formula, space group, system, theory, remark, result
monolayer SnSe contacted by Mg(0001), -, -, ML-r²SCAN+rVV10, -, unrelaxed work of separation 0.7 J/m²
Nb-Mn compound NbMn2, "Fd-3m, no. 227", -, ML-r²SCAN+rVV10, -, shear modulus 89 GPa
Heusler InAg2Tm, -, -, ML-DFT (r2SCAN), -, plasma frequency 5.3 eV
C16H18RuS2, P-1, -, ML-r²SCAN+rVV10, -, formation energy 0.0 eV per atom
NaSeF5, "Pnma, no. 62", -, ML-hybrid DFT (HSE06), -, electronic permittivity 2.0
rock salt-type LiCl(110)/Ir(111) interface, -, -, ML-r²SCAN+rVV10 with HSE06 band edges, -, electron barrier 4.4 eV
WSeS, "P-3m1, no. 164", N on the S site, ML-r²SCAN+rVV10 with HSE06 band edges, further charges may be stable, transition level above valence band (0/-1) 0.2 eV
zinc gallium oxide (ZnGa5O8), "F-43m, no. 216", (310)-oriented surface, ML-DFT (r2SCAN), -, surface energy 0.7 J/m²
monolayer MoTe2 on Ni(111), -, -, ML-r²SCAN+rVV10 with HSE06 band edges, this method failed a lab check, electron barrier 0.7 eV
manganese niobium sulfide (MnNb4S4), "R3m, no. 160", (01-18)-oriented surface, ML-DFT (r2SCAN), -, surface energy 1.0 J/m²
K3MnTl2O6(OH)4, Imma, -, ML-GW (G0W0 from HSE06), -, estimated band gap 3.2 eV
amorphous N92H8 at 2.258 g/cm³, -, -, ML-r²SCAN+rVV10, a learned potential made the glass, formation energy 0.0 eV/atom
yttrium bismuth tungsten oxide (Y6Bi17WO36), "P1, no. 1", -, ML-hybrid DFT (HSE06), -, electronic permittivity 5.1
Cs2Cu3Se6, C2/m, -, ML-r²SCAN+rVV10, -, estimated band gap 0.0 eV
hafnium zirconium antimonide (Hf2Zr3Sb3), "P63/mcm, no. 193", (11-22)-oriented surface, ML-DFT (r2SCAN), -, adsorption energy of CO by r2SCAN -2.9 eV
melt-quenched amorphous Hf68Ir32, -, -, ML-DFT (r2SCAN), a learned potential made the glass, density 15.0 g/cm³